Estimated by a model fitted to DFT

surrogate r²SCAN+rVV10 run on Au (111) on top of C-terminated W2C (110) (ζ-Fe2N structure) (remark: this method has passed no lab check, and failed one on pairs that react) finished: ideal work of separation (W_sep) = 2.3 J/m^2
surrogate r²SCAN+rVV10 run on Cmcm BaPdS2 (110) on a F-43m AlAs (110) substrate finished: separation work = 0.6 J/m^2
surrogate r²SCAN+rVV10 run on Fm-3m ZrB12 (111) on a Pm-3m YbHg (111) substrate finished: separation work = 3 J/m^2
surrogate r²SCAN+rVV10 run on P42/mnm TaO2 (100) on a P6222 NbGe2 (0001) substrate finished: separation work = 1.6 J/m^2
surrogate r²SCAN+rVV10 run on Hf (0001) on top of SrF2 (110) (fluorite structure) (remark: this method failed a lab check: a work of adhesion's change between two substrates) finished: ideal work of separation (W_sep) = 0.9 J/m^2
surrogate r²SCAN+rVV10 run on Pm-3m VIr3 (111) on a Fm-3m ZrO2 (111) substrate (remark: this method failed a lab check: work of separation) finished: separation work = 1.6 J/m^2
surrogate r²SCAN+rVV10 run on P63/mmc BaAgP (10-10) on an I41/amd ZrSiO4 (110) substrate finished: separation work = 0.4 J/m^2
surrogate r²SCAN+rVV10 run on Cmcm InI (111) on an I-42d MgGeP2 (110) substrate finished: separation work = 0.7 J/m^2
surrogate r²SCAN+rVV10 run on P63/mmc Ti3Al (10-10) on a Pnma IrGe (011) substrate finished: separation work = 4 J/m^2
surrogate r²SCAN+rVV10 run on P-6m2 LiPd (0001) on a C2221 Y3TaO7 (110) substrate (remark: this method failed a lab check: work of separation) finished: separation work = 1.4 J/m^2
surrogate r²SCAN+rVV10 run on I-42d CuGaSe2 (110) on a Fm-3m Rb2Se (110) substrate finished: separation work = 0.7 J/m^2
surrogate r²SCAN+rVV10 run on Os (0001) on top of Nb-terminated NbB2 (0001) (aluminium diboride structure) (remark: this method has passed no lab check, and failed one on pairs that react) finished: ideal work of separation (W_sep) = 6.2 J/m^2
surrogate r²SCAN+rVV10 run on R-3m SnSb2Te4 (0001) on a R3m KBrO3 (11-20) substrate finished: separation work = 0.2 J/m^2
surrogate r²SCAN+rVV10 run on R-3m RbPrSe2 (10-14) on a Pm-3m KHgF3 (110) substrate finished: separation work = 1.2 J/m^2
surrogate r²SCAN+rVV10 run on Pnma TiSi(110) on Cmcm HfGe2(010) finished: separation work = 2.5 J/m^2
surrogate r²SCAN+rVV10 run on Fm-3m VN (100) on a Pm-3m NiAl (110) substrate finished: separation work = 1.8 J/m^2
surrogate r²SCAN+rVV10 run on Pnma NiGe (101) on a P6/mmm ThNi2 (0001) substrate finished: separation work = 3.8 J/m^2
surrogate r²SCAN+rVV10 run on Pm-3m YMg (110) on a P-4m2 Ga2AsP (112) [zincblende (110)] substrate (remark: this method failed a lab check: work of separation) finished: separation work = 2.4 J/m^2
surrogate r²SCAN+rVV10 run on Co(0001) on Nb2C(01−11) (anti-CdI2 structure) (remark: this method has passed no lab check, and failed one on pairs that react) finished: ideal work of separation (W_sep) = 4 J/m^2
surrogate r²SCAN+rVV10 run on P63mc MgTe (11-20) on a R-3c LaAlO3 (11-20) substrate finished: separation work = 0.9 J/m^2
surrogate r²SCAN+rVV10 run on R-3c AlF3(11-20) on C2/m HgCdO2(11-1) finished: separation work = 0.7 J/m^2
surrogate r²SCAN+rVV10 run on Sn (100) on top of BaO (110) (rock salt structure) (remark: this method failed a lab check: a work of adhesion's change between two substrates) finished: ideal work of separation (W_sep) = 1 J/m^2
surrogate r²SCAN+rVV10 run on R32 Ni3Se2 (01-12) on a F-43m CdSe (100) substrate (remark: this method failed a lab check: work of separation) finished: separation work = 1.2 J/m^2
surrogate r²SCAN+rVV10 run on Zr(0001) on CaWO4(112) (scheelite structure) (remark: this method failed a lab check: a work of adhesion's change between two substrates) finished: ideal work of separation (W_sep) = 2.1 J/m^2